# A fitted model's guesses for possibly hypothetical materials (not simulated directly)

[ML-DD-r2SCANH with spin-orbit coupling] Be3Zn2CdTe6 [P4mm]: estimated energy band gap = 2.43 eV
[ML-HSE06] Mg8GeSi3O16 [Pmn21]: estimated energy band gap = 6.12 eV
[ML-evGW0] ordered ZnBeSe1.5S0.5 [C2]: estimated energy band gap = 4.34 eV
[ML-HSE06] As6Mg3Ni4Ru6Y3 [I4/mmm]: estimated energy band gap = 0.00 eV
[ML-HSE06] Sc7Te4Y [P-1]: estimated energy band gap = 0.00 eV
[ML-HSE06] Br8Co2Cs3 [R-3m]: estimated energy band gap = 0.00 eV
[ML-HSE06] Br8H2NpRb [I-4]: estimated energy band gap = 1.72 eV
[ML-HSE06+D3] La3MnGaS7 [P63]: estimated energy band gap = 2.98 eV
[ML-HSE06+D3] HgGa2Se2 [P-3m1]: estimated energy band gap = 1.10 eV
[ML-HSE06] Mg2AlTaN4 [P21/c]: estimated energy band gap = 3.73 eV
[ML-G0W0 with spin-orbit coupling] AsIn2LiSeTe [Imm2]: estimated energy band gap = 1.47 eV
[ML-HSE06] Bi2Mg3Te6 [R-3m]: estimated energy band gap = 1.05 eV
[ML-HSE06] AcH2KN2 [R-3m]: estimated energy band gap = 2.83 eV
[ML-HSE06] Ge4O6S3SeTl4 [R3m]: estimated energy band gap = 2.86 eV
[ML-HSE06] InNi4Zn [C2/m]: estimated energy band gap = 0.00 eV
[ML-HSE06] BaCuLa2S5 [I4/mcm]: estimated energy band gap = 0.00 eV
[ML-HSE06] Bi2BrO4Sm [P4/mmm] (remark: 4f levels left out): estimated energy band gap = 2.28 eV
[ML-HSEsol] Fe3O4Zn [Pmn21]: estimated energy band gap = 1.31 eV
[ML-HSE06] F4H2Ni3O2 [Pnnm]: estimated energy band gap = 5.16 eV
[ML-HSE06] Cd2MnTe9Zn6 [P3m1]: estimated energy band gap = 2.04 eV
[ML-DD-RSH-CAM with spin-orbit coupling] B7Ga3H7IO22 [P21]: estimated energy band gap = 6.64 eV
[ML-HSE06] N6S2UY7 [R-3m]: estimated energy band gap = 0.00 eV
[ML-HSE06] Ga4Te4Se3S9 [P21]: estimated energy band gap = 1.12 eV
[ML-HSE06] ErO18Si2Ti4Y3 [P21] (remark: 4f levels left out): estimated energy band gap = 4.69 eV
[ML-DD-RSH-CAM with spin-orbit coupling] B2Hf3Mg3MoN10 [R3]: estimated energy band gap = 2.39 eV
[ML-HSE06] ordered Mg0.3Zn0.45Cd0.15Hg0.1Te [P-1]: estimated energy band gap = 1.99 eV
[an ML model of an optimally tuned hybrid with spin-orbit coupling] CdHg3O3Se [P21]: estimated energy band gap = 1.65 eV
[ML-HSE06] C4H12CoO9 [Cc]: estimated energy band gap = 4.70 eV
[ML-HSE06] Al8Au5LaSi15Zr3 [Immm]: estimated energy band gap = 0.00 eV
[ML-HSE06] CoMoO6Te [P21212]: estimated energy band gap = 3.62 eV
[ML-HSE06] BaCaCuPdSe4 [P3m1]: estimated energy band gap = 0.00 eV
[ML-HSE06] Li3MoNaO5 [P-1]: estimated energy band gap = 4.46 eV